ML-r2SCAN predicts that (P,W)O$_x$-inserted amorphous SiO$_2$/HfO$_2$ (inserted cations: 50% P, 50% W) (remark: a learned potential made the glass; this method failed a lab check; the HfO2 is largely crystalline) has a gate threshold voltage shift of -0.35 V.
ML-r2SCAN and r2SCAN+rVV10 gives orthorhombic Ag$_2$Se$_4$TiTl$_2$ (No. 21) a static dielectric constant of 19.
ML-r2SCAN predicts that Hf2RuPdSb2 (I-42d) (at 300 K) has a lattice thermal conductivity without isotope scattering of 11 W/(m K).
ML-HSE06 + SOC gives the interface of Al$_{0.875}$Ga$_{0.125}$Sb with AlAs$_{0.125}$Sb$_{0.875}$, pseudomorphic on InAs(001) (remark: this method failed a lab check) an E$_c$(AlAs$_{0.125}$Sb$_{0.875}$) - E$_c$(Al$_{0.875}$Ga$_{0.125}$Sb) of 0.0 eV.
an ML model of a learned potential predicts that a-Si$_{0.87}$Mg$_{0.13}$O$_x$N$_y$ (N/(N+O) = 0.23) has a ρ$_{mass}$ of 2.5 g/cm3.
ML-r2SCAN+rVV10 with HSE06 band edges gives InTaO$_4$(110) covered by GaP(100) an E$_v$(GaP) - E$_v$(InTaO$_4$) of 3.2 eV.
ML-r2SCAN predicts that tetragonal HfSeTe (No. 129) has an electron-phonon resistivity at 300 K of 75 μΩ-cm.
ML-r2SCAN+U predicts that rhombohedral In$_3$O$_{14}$Pt$_4$Y (No. 166) has a bulk modulus B of 214 GPa.